Machine-learning estimates for materials that may not exist

| compound | symmetry | functional | real part ε1 of the complex permittivity for 633 nm light |
|---|---|---|---|
| tetragonal Rh₉Zr₂Hf | P4/mmm, #123 | ML-r2SCAN | -8 |
| hexagonal Fe₃HfGe₂ | P6₃/mmc, #194 | ML-r2SCAN | -3 |
| Ca2Rh3Ga4Zn | P-4m2 | ML-r2SCAN | -10 |
| orthorhombic Ni₂Sc₂As | Immm, #71 | ML-r2SCAN | 2 |
| orthorhombic Ga₃MgY | Cmcm, #63 | ML-r2SCAN | 4 |
| orthorhombic VZrN | Pmn2₁, #31 | ML-r2SCAN | 4 |
| orthorhombic VNb₂SrN₃ | Cmm2, #35 | ML-r2SCAN | 4 |
| trigonal Mg₂IrZr₃ | P3̄m1, #164 | ML-r2SCAN | -2 |